Machine-learning estimates, not calculations

beta-gallium oxide (C2/m, No. 12), sodium on the gallium site adjacent to the carbon interstitial (Na_Ga–C_i) / ML-predicted HSE06 (remark: shallow levels aren't counted) / (-1/-2) thermodynamic transition level above the valence band edge: 4.11 eV
α-quartz silica (P3_221, No. 154), aluminum on the silicon site adjacent to a silicon vacancy (Al_Si–V_Si) / ML-predicted HSE06 (remark: shallow levels aren't counted) / (-4/-5) thermodynamic transition level above the valence band edge: 6.27 eV